The following values are all machine-learning estimates of the named functional's results, rather than calculations or measurements. Some random noise has been added.

For an interface holding 6.3 atoms of zirconium per square nanometre between Sn(100) and MoB(110) (remark: not checked against measurements), we find the ML-DFT (r2SCAN) relaxed interfacial work of separation to be 2.3 J m-2.
Note that the ML-hybrid DFT (HSE06) pair binding energy (positive = bound) for neutral pair from neutral constituents for a zinc–phosphorus defect pair (Zn_Ge–P_Ge) in zincblende SiGe (ordered alloy) is 1.3 eV.
The value we adopt for the ML-DFT (r2SCAN) dopant segregation energy (best interface site relative to the semiconductor interior, negative if the interface is preferred) of phosphorus at a site normally held by Si at the interface of Si(100) with an overlayer of NbCo2Ga (remark: an idealized interface) is -1.1 eV.
Checked the ML-hybrid DFT (HSE06) association energy (energy cost of separating the pair) for neutral pair from neutral constituents for Co on La's site next to Ti on La's site in hexagonal La2O3 (P-3m1) and got 1.2 eV.
In the ML-DFT (r2SCAN) description of the Pt3Sn(111)/O-terminated PdCoO2(0001) interface after the addition of sulfur at 0.83 monolayer coverage (remark: not checked against measurements), the work of separation is 0.11 J m-2.
Property: binding energy (positive = bound) for neutral defects; system: a defect pair of zirconium-site germanium and zirconium-site sodium (Ge_Zr–Na_Zr) in baddeleyite (zirconium(IV) oxide); ML-hybrid DFT (HSE06) value: about -0.1 eV.
If ML-hybrid DFT (HSE06) is used for a dopant-vacancy complex of composition InSe2V in diamond cubic Si, the resulting total binding energy (neutral cluster relative to all its separate neutral parts, positive if bound) is 7.5 eV.
For Pt(111) on Ti-terminated Ti2AlC(0001) with 2/3 ML of oxygen where the two meet (remark: this method has passed no lab check, and failed one on pairs that react), ML-r2SCAN+rVV10 gives the relaxed adhesion energy (work per area to split the interface, minimized over which surface keeps the impurity) as about 0.7 J m-2.
Evaluating the relaxed work of separation (impurity left on the energetically preferred surface) for a layer of In(101) on a substrate of corundum-type Al2O3(0001) with 8.9 boron atoms per square nanometre sandwiched between them (remark: not checked against measurements) with ML-DFT (r2SCAN) gives about 0.83 J m-2.
Property: binding energy (positive if they attract) (between neutral defects); system: Ba on Hf's site next to interstitial N in monoclinic HfO2 (P21/c); ML-hybrid DFT (HSE06) value: about 1.72 eV.
As for a substitutional tin atom at the junction of Cd (hcp) and Si(100) (remark: an idealized interface), the segregation energy with ML-DFT (r2SCAN) comes out at about -0.53 eV.
The ML-hybrid DFT (HSE06) prediction for the binding energy (positive if they attract) (between neutral defects) of the Ba-Ta pair (Ba_Si–Ta_Ge) in zinc-blende Si₀.₅Ge₀.₅ (No. 216, alloy with ordered site occupancy) is 3.1 eV.
Here the energy of segregation (dopant at the optimal interface site minus dopant in the semiconductor) for an interface between TiPt8 and Si(110) containing the Ag_i defect (remark: an idealized interface) is given by ML-DFT (r2SCAN) as -1.9 eV.
The value we adopt for the ML-hybrid DFT (HSE06) Eb for neutral defects (energy cost of separating the pair) of interstitial S next to interstitial vanadium in Si2N2O (Cmc21) is about 4.1 eV.
